Estimates from a network trained on simulations for known or invented materials (not calculations).

| Compound | Symmetry | Case | Theory | Result |
|---|---|---|---|---|
| K3YO4 | P-1, #2 | - | ML-r2SCAN | energy separation ΔE to the next valence band 0.017 eV |
| MgNi2Ir9 | P4/mmm, #123 | - | ML-r2SCAN | largest principal value of ωp 4.84 eV |
| La2Au5Zn5 | Cccm, #66 | - | ML-r2SCAN | volume-specific absorption cross-section σ_abs/V of a small sphere in H₂O (700–1350 nm) 4.44 μm²/μm³ |
| CsRbZnSn | P21/m, #11 | - | ML-r2SCAN | stiffness matrix element C12 5 GPa |
| Mn2SnGe | P1 | - | ML-r2SCAN | E_coh 3.44 eV/atom |
| Hg2OH3 | P21/c, #14 | - | ML-r2SCAN | electronic band gap at the r2SCAN level without SOC 1.21 eV |
| Sc5Zn6Ni6Ag6 | Cm, #8 | - | ML-r2SCAN | interband ε2 at 0.5 eV 102 |
| ordered Ba0.75Sr0.25O | Cmmm, #65 | - | ML-r2SCAN | ionic dielectric constant 54 |
| InVSeS3 | P3m1, #156 | - | ML-r2SCAN+rVV10 | energy of formation including the spin-orbit interaction -0.73 eV/atom |
| K5La4Sn4O16F | I-4, #82 | - | ML-HSE06 | below-bandgap Fresnel reflectance 0.085 |
| KZrIO6 | P312, #149 | - | ML-r2SCAN + spin-orbit coupling | r2SCAN+SOC band gap 2.84 eV |
| MgTa2Pd9 | P4/mmm | - | ML-r2SCAN | real part ε1 of the complex permittivity for 633 nm light 11.8 |
| SrAgF5 | Imma, #74 | - | ML-r2SCAN | pressure coefficient of the band gap dE_g/dP -27 meV/GPa |
| Sr3(VO)2(NbO4)4 | P-1, #2 | - | ML-r2SCAN shifted to the HSE06 gap | linear absorption coefficient (direct transitions, 589 nm) 0.0 per μm |
| Sr3ZrF10 | Cmcm, #63 | absolute temperature 300 K | ML-r2SCAN | heat capacity at constant volume (Cv) 2.57 MJ/(m³ K) |
| Sr3TaCu4Ni | P-62m, #189 | - | ML-r2SCAN | first (lowest) plasmon energy 9.8 eV |
| Pm-3m BaMoO3(100) on P4/nbm BaAl2Te4(100) | - | - | ML-r2SCAN+rVV10 | d_min (film–substrate) 2.92 Å |
| La8ZnIn2 | C2/m, #12 | - | ML-r2SCAN | elastic modulus 35.2 GPa |
| Nd2Ru2Al | Immm | - | ML-r2SCAN | smallest eigenvalue of the unscreened plasma frequency tensor 3.20 eV |
| SrCaRh4 | F-43m | - | ML-r2SCAN | reflectance (λ = 450 nm) 56.2 % |
| Pt2HfS6 | C2/m, #12 | - | ML-r2SCAN+rVV10 shifted to the HSE06 gap | refractive-index anisotropy at 589 nm 0.83 |
| face-centered cubic Rh(100)/tetragonal Y2BiO2(001) interface, fit 3 | - | - | ML-r2SCAN+rVV10 | work function of Rh minus that of Y2BiO2 0.96 eV |
| Co3Al5 | P-1, #2 | - | ML-r2SCAN | Q_LSP (−ε′/ε″) at 633 nm 0.00 |
| Y2Pd5In | I4mm | - | ML-r2SCAN | interband ε2 at 0.75 eV 46.5 |